- largely disordered La in contact with amorphous Al₂O₃: ML-r²SCAN (remark: a learned potential made the glass) unrelaxed work of separation 3.67 J/m^2